Machine-learning estimates, not calculations

Fm-3m TaN(100) on P4/mmm K2PdCl4(201) / ML-predicted r2SCAN+rVV10 (remark: this method failed a lab check: work of separation) / work of separation: 0.61 J/m²
bcc Li (110)/tetragonal GeO2 (100) interface / ML-predicted r2SCAN+rVV10 (remark: this method failed a lab check: work of separation) / work of separation: 1.7 J/m²
cubic Mo3Si (110)/monoclinic Ni3Sn4 (20-1) interface / ML-predicted r2SCAN+rVV10 / work of separation: 3.66 J/m²
cubic MgAg (100)/cubic BeSe (100) interface / ML-predicted r2SCAN+rVV10 (remark: this method failed a lab check: work of separation) / work of separation: 1.07 J/m²
cubic RuSi (100)/orthorhombic Ag2GeS3 (110) interface / ML-predicted r2SCAN+rVV10 / work of separation: 1.8 J/m²
bcc Mo (110)/rhombohedral KTbS2 (0001) interface / ML-predicted r2SCAN+rVV10 (remark: this method failed a lab check: work of separation) / work of separation: 0.38 J/m²
R-3m Y2C(10-14) on F-43m CuCl(110) / ML-predicted r2SCAN+rVV10 (remark: this method failed a lab check: work of separation) / work of separation: 2.03 J/m²
Fd-3m YPt2(100) on P4/nmm AgLaOS(102) / ML-predicted r2SCAN+rVV10 (remark: this method failed a lab check: work of separation) / work of separation: 1.77 J/m²
α-Ti3AlC2 (0001)/tetragonal WSi2 (110) interface / ML-predicted r2SCAN+rVV10 / work of separation: 4.86 J/m²
Pmmn Cu3Sn(100) on Pm-3m CoAl(111) / ML-predicted r2SCAN+rVV10 / work of separation: 3.43 J/m²
hexagonal NdGa2 (0001)/orthorhombic V6Si5 (110) interface / ML-predicted r2SCAN+rVV10 / work of separation: 3.07 J/m²
interface between Li (110) and Mo-terminated A15-type Mo3Si (001) / ML-predicted r2SCAN+rVV10 (remark: this method has passed no lab check, and failed one on pairs that react) / work of separation: 2.12 J/m²
P-421c Pd4Se(001) on Fm-3m ScSe(100) / ML-predicted r2SCAN+rVV10 / work of separation: 2.83 J/m²
monoclinic TaSb2 (001)/orthorhombic Zr3AlN (010) interface / ML-predicted r2SCAN+rVV10 / work of separation: 3.34 J/m²
Pm-3m TiRu(111) on P63/mmc Tm(10-10) / ML-predicted r2SCAN+rVV10 / work of separation: 3.99 J/m²
cubic LaCd (111)/hexagonal Al5C3N (0001) interface / ML-predicted r2SCAN+rVV10 (remark: this method failed a lab check: work of separation) / work of separation: 1.21 J/m²
I-42d CuInSe2(110) on I-42d ZnSnAs2(110) / ML-predicted r2SCAN+rVV10 / work of separation: 1.28 J/m²
cubic TaN (100)/bcc Li (110) interface / ML-predicted r2SCAN+rVV10 / work of separation: 1.65 J/m²
hexagonal Ta2GaC (0001)/orthorhombic YSi (111) interface / ML-predicted r2SCAN+rVV10 / work of separation: 3.4 J/m²
hexagonal LiPd (10-10)/double perovskite Ca3WO6 (010) interface / ML-predicted r2SCAN+rVV10 (remark: this method failed a lab check: work of separation) / work of separation: 1.54 J/m²
α-Ti3AlC2 (0001)/orthorhombic YSi (001) interface / ML-predicted r2SCAN+rVV10 / work of separation: 2.71 J/m²
Pm-3m BaSnO3(100) on Fm-3m LaN(100) / ML-predicted r2SCAN+rVV10 / work of separation: 1.87 J/m²
cubic V3Si (110)/rhombohedral Ni3C (10-14) interface / ML-predicted r2SCAN+rVV10 / work of separation: 6.19 J/m²
tetragonal ZrO2 (101)/trigonal La2O2Se (0001) interface / ML-predicted r2SCAN+rVV10 / work of separation: 1.47 J/m²